# Neural-network predictions for materials that may not exist (not simulated directly)

1. Ga2NbSe2Ti3 [P3m1]: ML-DFT-PBEsol modulus of elasticity in shear 64 GPa
2. Fe3La13 [Fmmm]: ML-DFT-r2SCAN modulus of elasticity in shear 13 GPa
3. Rh6Ru5Sc5Zn4 [R3m]: ML-DFT-PBEsol modulus of elasticity in shear 65 GPa
4. Ru2IrO5 [C2/m]: ML-DFT-r2SCAN modulus of elasticity in shear 93 GPa
5. Ag2Bi2CsRb3 [Pm]: ML-r2SCAN+rVV10 modulus of elasticity in shear 7 GPa
6. Mn2O2Se6Sr2Te [P2_1/c]: ML-r2SCAN+U modulus of elasticity in shear 18 GPa
7. As3STh4 [Pmmm]: ML-r2SCAN+rVV10 modulus of elasticity in shear 50 GPa
8. IrMnO6Sc [P-31c]: ML-r2SCAN+U modulus of elasticity in shear 83 GPa
9. NiSb2Y [P4/nmm]: ML-r2SCAN+U modulus of elasticity in shear 35 GPa
10. AuS2TlZn [I4/m]: ML-DFT-r2SCAN modulus of elasticity in shear 9 GPa
11. Ta3Co3Sb4 [I-43d]: ML-DFT-r2SCAN modulus of elasticity in shear 74 GPa
12. Cr5Li4Na6O20 [P1]: ML-DFT-r2SCAN modulus of elasticity in shear 17 GPa